compound; space group; system; theory; remark; result
Ba1 Hf1 O6 Sr1 Zr1(100); #216; -; ML-DFT-r2SCAN; -; surface energy σ 1.21 J/m2
PaZr2; Cmcm; (130) surface; ML-r2SCAN+rVV10; -; electron work function 3.68 eV
Pt1 Sr2; #12; -; ML-r2SCAN+rVV10; -; G 13.9 GPa
InP(001) with an ErAu overlayer; -; -; ML-r2SCAN with HSE06 band edges; "this method failed a lab check; 4f levels left out"; Schottky barrier to the conduction band 0.04 eV
amorphous Sb17As5S52Ge26; -; -; ML-r2SCAN+D3; a learned potential made the glass; estimated bandgap without tail states 1.79 eV
Pnma TiSi(001) on P21/c SrNb2O6(010); -; -; ML-r2SCAN+rVV10 with HSE06 band edges; this method failed a lab check; Schottky barrier to the conduction band 0.35 eV
B6 Be2 Nb1 Zr3; #191; -; ML-DFT-r2SCAN; -; estimated bandgap 0.00 eV
Mn1 O8 Tc2 Tl1; #12; -; ML-DFT-r2SCAN; -; E_form -1.58 eV atom⁻¹
Ca1 Cu3 Sr1; #63; -; ML-DFT-r2SCAN; -; estimated bandgap 0.00 eV
Bi1 Ga1 Ni2 Zr2; #122; for T = 300 K; ML-DFT-r2SCAN; -; isotopically pure κph 9.3 W m⁻¹ K⁻¹
In6 Ni1 Pb1; #210; -; ML-DFT-r2SCAN; -; E_form 0.00 eV atom⁻¹
Ca4 Fe1 O12 Ti1 V2; #2; -; ML-r2SCAN+U, with HSE06's ε∞; -; low-frequency dielectric constant 73
Si1−xGex (x = 0.125)/Si1−xGex (x = 0.625) heterostructure grown on Sn0.03125Ge0.96875(001); -; -; ML-HSE06 with spin–orbit coupling; this method failed a lab check; valence-band offset (Si0.875Ge0.125 minus Si0.375Ge0.625) -0.23 eV
Al4C3 (aluminium carbide); #166; (10-14) face; ML-DFT-r2SCAN; -; DFT-r2SCAN NH2 adsorption energy -0.60 eV
Fe1 O8 Sc1 W2; #6; -; ML-DFT-HSE06; -; electronic contribution to the dielectric constant 5.74
Mo3 P4(100); #221; -; ML-DFT-PBEsol; -; surface energy σ 0.95 J/m2